Output of a DFT surrogate for real and hypothetical materials.

Crystal, Symmetry, Theory, Remark, Result
Ca0.5Pb0.5Zr0.5Hf0.5O3/SrSnO3 on SrHfO3(001), -, an ML model of a dielectric-dependent hybrid + SOC, this method failed a lab check, conduction band offset ΔE_c (positive if lower in Ca0.5Pb0.5Zr0.5Hf0.5O3) -1.98 eV
Ba13Ta16O48, P-6m2, ML-r2SCAN, -, G 79 GPa
ZrIr3(110) grown on Ag2F(01-11), -, ML-r²SCAN+rVV10, this method failed a lab check, W_sep 2.54 J m⁻²
La4Ti2PdN8, P4mm, ML-r2SCAN, -, G 66 GPa